# Predictions of a model fitted to DFT for possibly hypothetical materials

We ran ML-r²SCAN on Ti7Zn7Co7Cu3W (Imma) and found that its elastic shear modulus is 70 GPa.
We ran ML-r2SCAN with HSE06 band edges on F substituting for S in Li4SiAg4S3O3 (P-1) (remark: further charges may be stable) and found that its ε(+/0) − Ev is 1.68 eV.
When P6/mmm HfB2(0001) on top of I-42d AgGaTe2(110) is calculated with ML-r2SCAN+rVV10 with HSE06 band edges (remark: this method failed a lab check), the Schottky barrier to the conduction band is 0.21 eV.
We ran ML-r²SCAN on a (001)-oriented surface of Nb3Fe2P3O18 (C2) (from the bulk band edges) and found that its ionization potential is 8.29 eV.
When W52Zr48 metallic glass is calculated with ML-r²SCAN (remark: a learned potential made the glass; the modulus is about 15% above a fully relaxed glass's), the Young's modulus (Y) is 109 GPa.
We ran ML-HSE06 on Al substituting for Zr in Sr6ZrO8 (Fm-3m) (remark: further charges may be stable) and found that its ε(+/0) − Ev is 1.13 eV.
When a (010)-oriented surface of Nb3Ge7 (Cmmm) is calculated with ML-RPBE, the RPBE ΔE_ads(*N) is 0.34 eV.
When Fddd Ag2SeO4(011) covered by P63/mmc Ti(0001) is calculated with ML-r2SCAN+rVV10 (remark: this method failed a lab check), the interface separation energy is 6.18 J/m2.
We ran ML-r²SCAN on AgCo4GaS8 (F-43m) (T/K = 300) and found that its kL (no isotope scattering) is 12.6 W/(m·K).
When SrLaAsO (Pmc21) is calculated with ML-r2SCAN+rVV10, the mh is 0.52 m0.
When AuMn3(CO3)4 (R32) is calculated with ML-r2SCAN+U, the formation energy from the elements is -1.56 eV per atom.
When SrRu3O9 (P6/mmm) is calculated with ML-r²SCAN, the estimated VBM–CBM gap is 0.00 eV.